# ML estimates for materials that may not exist (not simulated directly)

(NH4)2Mn3(V2O7)2·2H2O (No. 14)
functional: ML-r²SCAN+U+rVV10
mean electron effective mass: 14.7 electron masses

cubic Cs2PtCl6(111) on rock-salt NaI(110), coincidence cell 3
functional: ML-r²SCAN+rVV10
remark: this method failed a lab check
work of separation: 0.20 J/m²

glassy FeCrB (atomic ratio Fe:Cr:B = 71:8:21)
functional: ML-r2SCAN
remark: a learned potential made the glass; the modulus is about 15% above a fully relaxed glass's
Young's modulus: 174 GPa

PaCs5S4Cl2 (No. 38)
functional: ML-r²SCAN+rVV10
hole mass: 4.4 m_e

InCuS2 (No. 115), antisite S on the In sublattice (SIn)
functional: ML-r²SCAN with HSE06 band edges
remark: further charges may be stable
transition level above valence band (0/-1): 0.67 eV

glassy NiFeZr (atomic ratio Ni:Fe:Zr = 55:28:17)
functional: ML-r2SCAN
remark: a learned potential made the glass
density: 8.17 g/cm³

GeAsTe glass (atomic ratio Ge:As:Te = 20:56:24)
functional: ML-r²SCAN+rVV10
remark: a learned potential made the glass
density: 5.10 g/cm³

Ta5NiY8 (No. 82)
functional: ML-r2SCAN
plasma frequency: 1.68 eV

amorphous Sb24S55Ga21
functional: ML-r²SCAN+rVV10
remark: a learned potential made the glass
formation energy: -0.42 eV/atom

Sr2YbNpO6 (P21/c)
functional: ML-HSE06
predicted band gap: 3.44 eV

Na(110) on S-ended Ti2SC(0001) (211 MAX structure)
functional: ML-r²SCAN+rVV10
remark: this method failed a lab check
work of separation: 1.63 J/m²

V5Hf4Mg (No. 123)
functional: ML-r2SCAN
plasma frequency: 2.36 eV

Al2Ba2Se5 (No. 121)
functional: ML-r2SCAN
bulk modulus: 33.0 GPa

cubic SrSe(100) on trigonal SiO2(10-10)
functional: ML-r²SCAN+rVV10
remark: this method failed a lab check
work of separation: 1.41 J/m²

CuAl2 deposited on 3C-SiC(001)
functional: ML-r²SCAN with HSE06 band edges
remark: this method failed a lab check
electron barrier: 0.45 eV

ScInSbRh5Au (No. 6)
functional: ML-r²SCAN+rVV10
plasma frequency: 3.17 eV

Sc6RhN4 (I4/mmm)
functional: ML-r2SCAN
resistivity at 300 K: 16.5 μΩ cm

Hf3GeO8 (No. 1)
functional: ML-r2SCAN
mean lattice thermal conductivity with one isotope of each element at 300 K by the Boltzmann equation in r2SCAN: 5.2 W/(m K)

Sm deposited on c-BN(110)
functional: ML-r2SCAN
interface energy: 1.48 J/m²

a-SiO2/AlSi interface
functional: ML-r2SCAN
remark: a learned potential made the glass
unrelaxed work of separation: 1.12 J/m²

Cd3Te2S (No. 36)
functional: ML-r2SCAN
predicted band gap: 1.25 eV

Si24.2Ca6.1Na3.8Al3.8O62.1 glass
functional: ML-r²SCAN+rVV10
remark: a learned potential made the glass
formation energy: -3.04 eV/atom

Ti-terminated Ti2AlC(0001) (211 MAX structure) covered by Rh(111)
functional: ML-r²SCAN+rVV10
remark: this method failed a lab check
work of separation: 6.28 J/m²

Y(0001) on Li2O(110) (antifluorite structure)
functional: ML-r²SCAN+rVV10
remark: this method failed a lab check
work of separation: 1.43 J/m²